Rough figures, taken from calculations and perturbed at random

Si_i migration in garnet YAG (q = +2) was studied in approximate DFT (r2SCAN) (remark: 1 of the search's elastic bands or relaxations gave no result, which could hide a lower path; In r2SCAN a form with the displaced host atom further from the guest, or the host further rearranged, lies up to 0.4 eV below the lowest compact form), where its migration barrier (in all three dimensions) equals 1.57 eV.

Within approximate hybrid DFT (HSE06), F_i migration in 4H-silicon carbide (q = +1) is found to have a migration barrier (within the (0 0 1) plane) of 2.29 eV.

S_i migration in Si (silicon) (q = 0) was studied in approximate DFT (r2SCAN), where its migration barrier (in all three dimensions) equals 1.61 eV.

Within approximate DFT (r2SCAN), Mg migration by the interstitial mechanism in AlAs (space group F-43m) (zinc-blende, charge +2) is found to have a migration barrier (in all three dimensions) of 0.79 eV.